{"compound": "C4H3FN2O2", "space_group": "P3m1", "method": "ML-HSE06", "optical dielectric constant": 2.59}
{"compound": "K2CsH3Se3O12", "space_group": "No. 14", "method": "ML-r2SCAN", "r2SCAN high-frequency relative permittivity": 2.40}
{"compound": "WZrO5", "space_group": "No. 15", "method": "ML-r2SCAN", "r2SCAN high-frequency relative permittivity": 3.86}
{"compound": "Bi7H7ClF29", "space_group": "No. 119", "method": "ML-r2SCAN", "optical dielectric constant": 2.71}
{"compound": "CrZnGd2O6", "space_group": "No. 2", "method": "ML-r²SCAN+U and HSE06", "optical dielectric constant": 4.98}
{"compound": "InRa2SbO6", "space_group": "No. 1", "method": "ML-HSE06", "optical dielectric constant": 4.11}
{"compound": "W4Y2O15", "space_group": "No. 14", "method": "ML-HSE06, on the structure from r²SCAN+U+rVV10", "optical dielectric constant": 3.15}
{"compound": "LaSc(BO3)2", "space_group": "R-3", "method": "ML-HSE06", "optical dielectric constant": 3.28}
{"compound": "Sn4GeS6", "space_group": "No. 9", "method": "ML-r2SCAN", "optical dielectric constant": 8.4}
{"compound": "Cs2RbYF6", "space_group": "Fm-3m", "method": "ML-HSE06", "optical dielectric constant": 2.06}
{"compound": "RhAsO4", "space_group": "No. 109", "method": "ML-r²SCAN+U and HSE06", "optical dielectric constant": 5.88}
{"compound": "MgNaBS3", "space_group": "No. 62", "method": "ML-HSEsol", "optical dielectric constant": 3.70}
{"compound": "InCaSbO", "space_group": "No. 160", "method": "ML-HSE06", "optical dielectric constant": 8.5}
{"compound": "SrTeO4 (strontium tellurate)", "space_group": "No. 60", "method": "ML-r2SCAN", "optical dielectric constant": 3.14}
{"compound": "MgK2P2S6", "space_group": "No. 14", "method": "ML-r2SCAN", "optical dielectric constant": 3.92}
{"compound": "Bi3CdHO5F2", "space_group": "No. 15", "method": "ML-r2SCAN", "optical dielectric constant": 4.63}
{"compound": "Cs2Pt3Se4", "space_group": "Fmmm", "method": "ML-r²SCAN and r²SCAN+rVV10", "optical dielectric constant": 6.59}
{"compound": "CuP2O6 (copper(II) metaphosphate)", "space_group": "No. 2", "method": "ML-PBEsol+U", "optical dielectric constant": 3.01}
{"compound": "TmMnO3", "space_group": "Pnma", "method": "ML-r2SCAN", "optical dielectric constant": 5.70}
{"compound": "Ag2BaGeO2S2", "space_group": "No. 5", "method": "ML-r²SCAN and r²SCAN+rVV10", "optical dielectric constant": 5.06}
{"compound": "Pd5Zn2Ca3F20", "space_group": "No. 1", "method": "ML-HSE06", "optical dielectric constant": 2.60}
{"compound": "SrHVO4", "space_group": "No. 1", "method": "ML-HSE06", "optical dielectric constant": 3.11}
{"compound": "GaLaBaSe4", "space_group": "No. 11", "method": "ML-HSE06", "optical dielectric constant": 6.06}
{"compound": "CdSe (cadmium selenide)", "space_group": "No. 205", "method": "ML-r2SCAN", "r2SCAN high-frequency relative permittivity": 7.97}
{"compound": "W3NdK3CsO13", "space_group": "No. 2", "method": "ML-HSE06", "optical dielectric constant": 2.78}
{"compound": "Pt3Be2O8", "space_group": "No. 12", "method": "ML-HSE06", "optical dielectric constant": 5.59}
{"compound": "Co2NiCaO6", "space_group": "No. 176", "method": "ML-r2SCAN", "r2SCAN high-frequency relative permittivity": 7.36}
{"compound": "Tb2O3", "space_group": "C2/m", "method": "ML-r2SCAN", "optical dielectric constant": 4.18}
{"compound": "Sn3ZnTi3O13", "space_group": "No. 159", "method": "ML-r2SCAN", "r2SCAN high-frequency relative permittivity": 5.08}
{"compound": "CaGe3Se4", "space_group": "No. 160", "method": "ML-r2SCAN", "r2SCAN high-frequency relative permittivity": 17.1}
{"compound": "K9Ge3PH18O22", "space_group": "No. 9", "method": "ML-r2SCAN", "optical dielectric constant": 2.37}
{"compound": "Ge2PbBr3F3", "space_group": "No. 15", "method": "ML-HSE06", "optical dielectric constant": 3.71}